Estimates, from a fitted model

For each compound: ML-estimated energy gap [electron volts]; ML-estimated volume per atom [Å³]; ML-estimated Debye temperature [K]
HfS0.2Se1.8: 1.16, 24.6, 200
Li₂In₂SiSb₆: 0.67, 28.1, 210
Dy₂Zn₂O₅: 4.04, 13.11, 390
Cs₂Bi₂Sb₂O₇: 2.84, 21.9, 170
DyFeO₂.₉₅S₀.₀₅: 2.09, 11.30, 480
La₃CuAsS₇: 2.24, 22.7, 290
KRbSe: 2.47, 38.5, 170
Cu₄P₂Cl₃: 2.04, 18.35, 240
WSe₁.₇S₀.₃: 1.71, 20.0, 240
MgKAsSe₄: 1.89, 28.7, 180
Zn₁.₉₆Ni₀.₀₄Te₃O₈: 3.62, 14.76, 260
Sr₀.₈Ba₀.₂O: 4.92, 17.84, 380
MnAl₀.₇Ga₁.₃S₄: 3.47, 21.6, 320
Zr₀.₂Ti₀.₈SiO₄: 4.02, 10.66, 720
K₃AgSn₃Te₈: 0.94, 35.4, 140
K₃Al₀.₉₂In₀.₀₈P₂: 1.61, 29.7, 250